A fitted model's guesses (not calculations)

Pd2RhGa [P4/mmm]
functional: ML-DFT (r2SCAN)
interband ε2 (0.75 eV): 47.5

Ta2NbCo2W15 [P2/c]
functional: ML-DFT (r2SCAN)
reflectance (633 nm): 59.3 %

Mg2CdGa [I4/mcm]
functional: ML-DFT (r2SCAN)
states at the Fermi level: 0.324 per eV per atom

CaAuSb [Pnma]
functional: ML-DFT (r2SCAN)
widest phonon gap: 7 cm-1